Estimates for ideal, clean interfaces

With surrogate r2SCAN+rVV10, we obtain for MgAu(100) covered by CuMnAs(100) an interfacial work of separation of 2 J m⁻².
With surrogate r2SCAN+rVV10, we obtain for RuGe(100) covered by WSi₂(001) (remark: this method failed a lab check: work of separation) an interfacial work of separation of 3.91 J m⁻².
With surrogate r2SCAN+rVV10, we obtain for ZnSe₂(100) covered by Mo₂N(001) (remark: this method failed a lab check: work of separation) an interfacial work of separation of 2.86 J m⁻².
Calculations on FeRh(100) covered by NbAu₂(10-11) with surrogate r2SCAN+rVV10 yield an interfacial work of separation of 3.81 J m⁻².